Estimates, from a fitted model

Columns: ML-estimated enthalpy of formation [eV per atom]; ML-estimated Debye temperature [kelvins]; ML-estimated average volume per atom [Å³]; ML-estimated bulk modulus [GPa]; ML-estimated melting point T_m [K]
P₄Sn₃ [P6₃/m, hexagonal], -0.13 270 23.1 41.9 893
LiCo₂Sb₄BrO₁₅, -1.4 430 12.35 113 1287
GeN, -0.18 433 13.80 84 1425
Rb₂TeO₄, -1.6 224 19.49 32.9 1098
PrNbO₄, -3.4 391 13.57 132 1984
Zn₃SnTeSe₃, -0.61 222 26.0 43.7 1187
La₃Ga₂, -0.56 190 29.7 46.2 1252
NaClF₄, -1.5 228 14.75 17.6 353